formula	theory	remark	n-SBH [eV]
Ti2Pd deposited on Si(111), with segregated P	ML-r2SCAN with HSE06 band edges	this method failed a lab check	0.36
PdTe on β-Ga2O3(-201)	ML-r2SCAN with HSE06 band edges	this method failed a lab check	1.29
YH2 deposited on 4H-SiC(0001)	ML-r2SCAN with HSE06 band edges	this method failed a lab check	0.93
ZrN deposited on Si(001)	ML-r2SCAN with HSE06 band edges	this method failed a lab check	0.49
LuSi deposited on AlGaN2(000-1)	ML-r2SCAN with HSE06 band edges	this method failed a lab check	1.75
ZrAs deposited on ZnO(000-1)	ML-r2SCAN with HSE06 band edges	this method failed a lab check	0.06
PdSi deposited on H-terminated diamond(111)	ML-r2SCAN with HSE06 band edges	this method failed a lab check	4.73
Ni2B deposited on ZnO(0001)	ML-r2SCAN with HSE06 band edges	this method failed a lab check	-0.45